MgSi3, ML-estimated formation enthalpy: -0.01 eV/atom (RT)
K0.85Ni0.15Sb, ML-estimated energy gap: 0.55 electron-volts (RT)
Zn0.986Te0.5285S0.2265Sb0.259, ML-estimated index of refraction: 3.01 (RT)
Na2SrBr2O7, ML-estimated index of refraction: 1.61 (RT)
SnS0.85O0.15, ML-estimated energy gap: 1.0 electron-volts (RT)
Si2Ni6P, ML-estimated average volume per atom: 10.92 Å³ per atom (RT)
YIS, ML-estimated modulus of compression: 14 GPa (RT)
Ge0.3Si1.7Te3, ML-estimated energy gap: 1.3 electron-volts (RT)
Cd0.74Zn0.26Te, ML-estimated energy gap: 1.6 electron-volts (RT)
Li1.23Cu0.77ZnSnS4 (I-4, no. 82), ML-estimated Debye temperature: 338 kelvins (RT)
Zr0.8Fe0.2O2, ML-estimated energy gap: 3.1 electron-volts (RT)
NbAl1.75Cu0.25, ML-estimated formation enthalpy: -0.36 eV/atom (RT)
YBa2Hf2Ta8O13, ML-estimated Poisson's ratio: 0.25 (RT)
BaPrSi2S6, ML-estimated energy gap: 3.8 electron-volts (RT)
ZrC0.9801In0.0099, ML-estimated modulus of compression: 230 GPa (RT)
MnWN2, ML-estimated energy gap: 1.2 electron-volts (RT)